Estimates for ideal, clean interfaces

ML-estimated r2SCAN+rVV10 gives a monoclinic YTaO₄(001)/monoclinic AlGa₃N₄(010) [wurtzite (11-20)] junction a work of separation of 2.41 J/m².
ML-estimated r2SCAN+rVV10 gives P63mc Ru7B3(0001) on Pnma ThS2(001) (remark: this method failed a lab check: work of separation) a work of separation of 2.55 J/m².
ML-estimated r2SCAN+rVV10 gives a cubic SrPd₂(110)/cubic SrO(100) junction (remark: this method failed a lab check: work of separation) a work of separation of 0.96 J/m².
ML-estimated r2SCAN+rVV10 gives Pm-3m LaCd(100) on Fm-3m SrS(100) (remark: this method failed a lab check: work of separation) a work of separation of 0.78 J/m².
ML-estimated r2SCAN+rVV10 predicts that a hexagonal Tc(0001)/CaCu5-type YCo₅(0001) junction has a work of separation of 4.51 J/m².
ML-estimated r2SCAN+rVV10 predicts that a hexagonal Pt₂Si₃(0001)/rhombohedral RbLaO₂(0001) junction (remark: this method failed a lab check: work of separation) has a work of separation of 0.46 J/m².
ML-estimated r2SCAN+rVV10 gives a hexagonal Sr(10-10)/orthorhombic Pd₂B(110) junction a work of separation of 2.47 J/m².
ML-estimated r2SCAN+rVV10 gives a cubic LaMg₂(111)/hexagonal Pt₂Si₃(0001) junction a work of separation of 2.88 J/m².